{"formula": "cubic InGaO2", "sg": "Ia-3", "xc": "ML-r2SCAN", "Im ε_inter at ħω = 0.75 eV": 5}
{"formula": "tetragonal Mg4Ag5Al", "sg": "P4/mmm", "xc": "ML-r2SCAN", "Im ε_inter at ħω = 0.75 eV": 23}
{"formula": "Ti2CoRh", "sg": "Fm-3m", "xc": "ML-r2SCAN", "Im ε_inter at ħω = 0.75 eV": 38}
{"formula": "cubic CsK8Rb3Ga51Si17", "sg": "Fd-3m", "xc": "ML-r2SCAN", "Im ε_inter at ħω = 0.75 eV": 32}
{"formula": "cubic RuRhZnAl", "sg": "F-43m", "xc": "ML-r2SCAN", "Im ε_inter at ħω = 0.75 eV": 20}
{"formula": "Sr2Pd3CuGe4", "sg": "P-4m2", "xc": "ML-r2SCAN", "Im ε_inter at ħω = 0.75 eV": 46}
{"formula": "orthorhombic Al6In5Sn", "sg": "Cmmm", "xc": "ML-r2SCAN", "Im ε_inter at ħω = 0.75 eV": 57}
{"formula": "trigonal CaErCu2Ge2", "sg": "P-3m1", "xc": "ML-r2SCAN", "Im ε_inter at ħω = 0.75 eV": 21}
{"formula": "MgSnTe2", "sg": "P4/mmm", "xc": "ML-r²SCAN+rVV10", "Im ε_inter at ħω = 0.75 eV": 2.8}
{"formula": "trigonal Ir5Te8", "sg": "P-3m1", "xc": "ML-r2SCAN", "Im ε_inter at ħω = 0.75 eV": 32}
{"formula": "tetragonal Ba2Ti3CuSi4", "sg": "P-4m2", "xc": "ML-r2SCAN", "Im ε_inter at ħω = 0.75 eV": 24}
{"formula": "cubic CuBe", "sg": "Pm-3m", "xc": "ML-r2SCAN", "Im ε_inter at ħω = 0.75 eV": 4.8}
{"formula": "tetragonal Cr2PdPt", "sg": "I-4m2", "xc": "ML-r2SCAN", "Im ε_inter at ħω = 0.75 eV": 51}
{"formula": "hexagonal Sr3Pd2Ga2", "sg": "P63mc", "xc": "ML-r2SCAN", "Im ε_inter at ħω = 0.75 eV": 44}
{"formula": "tetragonal YFeMnSi2", "sg": "I-4m2", "xc": "ML-r2SCAN", "Im ε_inter at ħω = 0.75 eV": 30}
{"formula": "Zr5NiGe3", "sg": "P63/mcm", "xc": "ML-r2SCAN", "Im ε_inter at ħω = 0.75 eV": 38}